| formula | method | remark | formation energy [eV/atom] |
|---|---|---|---|
| amorphous H26C47Si27 at 1.929 g/cm³ | ML-r2SCAN+rVV10 | a learned potential made the glass | 0.2 |
| H$_{43}$W$_{57}$ glass (mass density 1.766 g cm⁻³) | ML-r2SCAN+rVV10 | a learned potential made the glass | 0.3 |
| Ba$_{0.6}$Si$_{0.4}$O$_{x}$N$_{y}$ glass (N/(N+O) = 0.06) | ML-r2SCAN+rVV10 | a learned potential made the glass | -3.1 |
| amorphous Si71Sr23Al6 oxide | ML-r2SCAN+rVV10 | a learned potential made the glass | -3.1 |
| amorphous Al66Si34 oxynitride with 12% N | ML-r2SCAN+rVV10 | a learned potential made the glass | -2.9 |
| amorphous Si49La33Mg18 oxide | ML-r2SCAN+rVV10 | a learned potential made the glass | -3.3 |
| Co$_{45}$Mo$_{30}$P$_{25}$ glass | ML-r²SCAN | a learned potential made the glass | -0.2 |
| Si$_{0.73}$B$_{0.11}$Sr$_{0.1}$La$_{0.06}$O$_{x}$N$_{y}$ glass (N/(N+O) = 0.36) | ML-r2SCAN+rVV10 | a learned potential made the glass | -2.3 |
| Ge$_{10}$Sb$_{44}$Se$_{29}$Te$_{17}$ glass | ML-r2SCAN+rVV10 | a learned potential made the glass | 0.0 |
| C$_{49}$H$_{41}$Ti$_{10}$ glass (mass density 2.378 g cm⁻³) | ML-r2SCAN+rVV10 | a learned potential made the glass | 0.1 |
| Al$_{2}$O$_{3}$-HfO$_{2}$-SrO-La$_{2}$O$_{3}$ glass (27.2 mol% Al$_{2}$O$_{3}$, 25.9 mol% SrO and 8.8 mol% La$_{2}$O$_{3}$, balance HfO$_{2}$) | ML-r2SCAN+rVV10 | a learned potential made the glass | -3.5 |
| In$_{2}$O$_{3}$-ZnO-SiO$_{2}$ glass (22.4 mol% ZnO and 17.6 mol% SiO$_{2}$, balance In$_{2}$O$_{3}$) | ML-r2SCAN+rVV10 | a learned potential made the glass | -1.9 |